* Pmmn CrSBr(001) on P42/mnm SnO2(101): ML-r2SCAN+rVV10 with HSE06 band edges valence-band edge of CrSBr above that of SnO2 1.18 eV
* Cmcm BaPdS2(110) on P-421m BaS3(100), fit 2: ML-r2SCAN+rVV10 with HSE06 band edges valence-band edge of BaPdS2 above that of BaS3 0.79 eV
* SnS2(0001) with a FeP2(010) overlayer: ML-r2SCAN+rVV10 with HSE06 band edges valence-band edge of FeP2 above that of SnS2 0.59 eV
* P-3m1 Ge2Sb2Te5(0001) on Pnma Sr2Si(001): ML-r2SCAN+rVV10 with HSE06 band edges valence-band edge of Ge2Sb2Te5 above that of Sr2Si -0.13 eV
* Fm-3m BaF2(110) on P42/mnm TiO2(100): ML-r2SCAN+rVV10 with HSE06 band edges valence-band edge of BaF2 above that of TiO2 -1.51 eV
* CaCO3(21-34) with an Y6WO12(10-11) overlayer: ML-r2SCAN+rVV10 with HSE06 band edges valence-band edge of Y6WO12 above that of CaCO3 0.29 eV
* Ca4Sb2O(001) with a La2O2S(01-11) overlayer: ML-r2SCAN+rVV10 with HSE06 band edges valence-band edge of La2O2S above that of Ca4Sb2O -2.64 eV
* ScNiSb(100) with a TeO3(01-12) overlayer: ML-r2SCAN+rVV10 with HSE06 band edges valence-band edge of TeO3 above that of ScNiSb -3.10 eV
* MgS(100) with a Bi2MgO6(110) overlayer: ML-r2SCAN+rVV10 with HSE06 band edges valence-band edge of Bi2MgO6 above that of MgS -1.03 eV
* BaHBr(001) with a ZnSnP2(100) overlayer: ML-r2SCAN+rVV10 with HSE06 band edges valence-band edge of ZnSnP2 above that of BaHBr 0.84 eV
* ZnO(10-10) with a NaCl(100) overlayer: ML-r2SCAN+rVV10 with HSE06 band edges valence-band edge of NaCl above that of ZnO -1.54 eV
* CaPtO3(110) with a SrS(100) overlayer: ML-r2SCAN+rVV10 with HSE06 band edges valence-band edge of SrS above that of CaPtO3 -0.10 eV
* I41/amd TiO2(101) on P-4m2 AlInAs2(001) [zincblende (100)]: ML-r2SCAN+rVV10 with HSE06 band edges valence-band edge of TiO2 above that of AlInAs2 -3.23 eV
* Ag2GeS3(010) with a GaAs(100) overlayer: ML-r2SCAN+rVV10 with HSE06 band edges valence-band edge of GaAs above that of Ag2GeS3 0.56 eV
* Si(110) with a ZnO(10-10) overlayer, fit 2: ML-r2SCAN+rVV10 with HSE06 band edges valence-band edge of ZnO above that of Si -2.21 eV
* P63mc GaN(10-10) on Fm-3m RbCl(100): ML-r2SCAN+rVV10 with HSE06 band edges valence-band edge of GaN above that of RbCl 2.26 eV